A fitted model's guesses for real and hypothetical materials (not calculations)

With ML-DFT (PBEsol), we obtain for O1 Pd2 Sc4 in C2/c, #15 a formation enthalpy of -1.4 eV/atom.